Estimates, from a fitted model

For each compound: ML-estimated melting point [kelvin]; ML-estimated thermal conductivity [W/(m K)]; ML-estimated linear thermal expansion coefficient [10⁻⁶ K⁻¹]; ML-estimated enthalpy of formation [eV/atom]; ML-estimated Debye temperature [kelvins]
Au$_{3}$CuKCl$_{12}$ | 460 0.9 29 -0.63 133
GeMo | 1800 10 9 -0.20 483
Tb2NiPdO6 | 1900 2.9 10 -2.4 406
Ta3Rh8 | 2300 62 7.9 -0.58 435
ScI$_{3}$ | 1000 1.2 25 -1.4 134
Se$_{3}$B$_{2}$ | 760 9 17 -0.23 204
Hf$_{0.95}$Ti$_{0.05}$Cu$_{0.18}$Se$_{2}$ | 1700 1.2 10 -1.3 215
ReYb$_{3}$Rb$_{2}$K$_{9}$Cl$_{24}$ | 870 0.8 27 -2.2 179